Surrogate-model predictions

ML-estimated r2SCAN+rVV10 gives P-62m Pd2Ge(10-10) on P3221 SiO2(10-11) (remark: this method failed a lab check: work of separation) a work of separation of 1.78 J m⁻².
ML-estimated r2SCAN+rVV10 gives a film of LaOCl(001) on SrHBr(001) a work of separation of 0.62 J m⁻².
ML-estimated r2SCAN+rVV10 predicts that Pa-3 CuS2(100) on Cmcm TiSi2(010) has a work of separation of 2.35 J m⁻².
ML-estimated r2SCAN+rVV10 predicts that Fm-3m Ca(111) on Pm-3n Nb3Sn(111) has a work of separation of 2.04 J m⁻².
ML-estimated r2SCAN+rVV10 predicts that Sc(0001) on N-ended Ta2N(−12−11) (ε-Fe2N structure) (remark: this method has passed no lab check, and failed one on pairs that react) has a work of separation of 4.01 J m⁻².
ML-estimated r2SCAN+rVV10 predicts that a film of Co2FeSi(110) on YScO3(100) (remark: this method failed a lab check: work of separation) has a work of separation of 2.01 J m⁻².
ML-estimated r2SCAN+rVV10 gives a film of TaN(10-10) [P-62m] on Gd3GaO6(110) (remark: this method failed a lab check: work of separation) a work of separation of 2.52 J m⁻².
ML-estimated r2SCAN+rVV10 gives Fm-3m Pt(110) on I23 Bi12GeO20(110) (remark: this method failed a lab check: work of separation) a work of separation of 1.51 J m⁻².